Surrogate-model predictions

ML-predicted r²SCAN+rVV10 run on 3C-Ag(110)/tetragonal KGa3(112) interface (remark: this method failed a lab check: work of separation) finished: ideal work of separation (W_sep) = 1.54 J/m^2
ML-predicted r²SCAN+rVV10 run on interface between sodium(110) and ceria(110) (fluorite type) (remark: this method failed a lab check: a work of adhesion's change between two substrates) finished: separation work = 1.2 J/m^2